compound & space group & case & theory & remark & formation energy for E_F in the middle of the band gap [eV] \\
\hline
InAl2Sb3 & No. 9 & point defect Ga_In, under the most favorable growth conditions for the defect & ML-r2SCAN+rVV10 with HSE06 band edges & further charges may be stable & -0.03 \\
Ge3As2Te6 & No. 187 & point defect Vac_As, under the most favorable growth conditions for the defect & ML-r2SCAN+rVV10 with HSE06 band edges & further charges may be stable & -0.44 \\
GaGeTe & R-3m & P on Te's site, in the growth that favours it most & ML-r2SCAN+rVV10 with HSE06 band edges & further charges may be stable & 0.27 \\
Al2PSb & No. 122 & point defect Sb_Al, under the most favorable growth conditions for the defect & ML-r2SCAN+rVV10 with HSE06 band edges & further charges may be stable & 1.75 \\
La2O2(SO4) (lanthanum oxysulphate) & No. 15 & vanadium on the La site, under the most favorable growth conditions for the defect & ML-r2SCAN with HSE06 band edges & further charges may be stable & 2.04 \\
Cs2ThF6 & No. 71 & point defect S_F, under the most favorable growth conditions for the defect & ML-r2SCAN with HSE06 band edges & further charges may be stable & 2.31 \\
Zn2SnO4 & Imma & Al on Zn's site, in the growth that favours it most & ML-r2SCAN with HSE06 band edges & further charges may be stable & -1.01 \\
La2GeP2O2 & No. 115 & point defect La_i, under the most favorable growth conditions for the defect & ML-r2SCAN with HSE06 band edges & further charges may be stable & 4.48 \\